Task: estimate the ML-DFT-r2SCAN result for Si9Sn3H16O16 [I-42d, No. 122].
Answer: electronic contribution to the dielectric constant 2.53

Q: What does ML-HSE06 + spin-orbit coupling give for the interface of AlAs0.625Sb0.375 with Al0.25Ga0.75As0.9375Sb0.0625, coherently strained to (001)-oriented In0.375Al0.625As (remark: this method failed a lab check)?
A: The barrier height for holes going from AlAs0.625Sb0.375 to Al0.25Ga0.75As0.9375Sb0.0625 is -0.11 eV.

Task: estimate the ML-DFT-r2SCAN result for Al7Ni2Ga3(010) [C222, No. 21].
Answer: surface energy σ 1.12 J/m2

Task: estimate the ML-DFT-r2SCAN result for crystalline Mo3AlC4 on amorphous HfO2 (remark: a learned potential made the glass; this method failed a lab check).
Answer: metal gate effective work function 4.03 eV